Values estimated by a neural network for possibly hypothetical materials:

Compound, Symmetry, Case, Method, Remark, Result
amorphous Ge4Te84Se12, -, -, ML-r2SCAN+rVV10, a learned potential made the glass, Young modulus 18.5 GPa
Al0.5625Ga0.4375Sb/In0.8125Al0.1875As on GaSb(110), -, -, ML-HSE06 with spin–orbit coupling, this method failed a lab check, valence band step from the second layer to the first layer 0.45 eV
Sr2CrPdO6, R-3, -, ML-r2SCAN+U, -, estimated energy gap 0.20 eV
yellow mercury diiodide, "Cmc21, #36", -, ML-r2SCAN+rVV10, -, m_h* 1.28 m0
Ca4PdGa3, "Pmm2, #25", -, ML-r2SCAN meta-GGA, -, plasma frequency 3.47 eV
face-centered cubic Ag (100) on top of palmierite-type Ba3V2O8 (01-12), -, -, ML-r2SCAN+rVV10 with HSE06 band edges, this method failed a lab check, electron injection barrier 1.41 eV
Eu7Nb6O21, "R-3, #148", (0001) facet, ML-r2SCAN+rVV10, -, vacuum work function 2.73 eV
Sr3AlSb3, "Cmce, #64", Ni_{Sr} center, ML-r2SCAN+rVV10 with HSE06 band edges, further charges may be stable, donor level (0/+) above E_v 0.03 eV
film of YPd3 on SiGe (110), -, -, ML-r2SCAN with HSE06 band edges, this method failed a lab check, electron injection barrier 0.73 eV
Li6ZnO4, P42/nmc, -, ML-r2SCAN meta-GGA, -, high-frequency dielectric constant ε_∞ 2.99
stannous sulfide (SnS), "Imm2, #44", -, ML-HSE06 hybrid DFT, -, high-frequency dielectric constant ε_∞ 10.1
a-N24Te49S27, -, -, ML-r2SCAN meta-GGA, a learned potential made the glass, static dielectric constant ε_0 25.1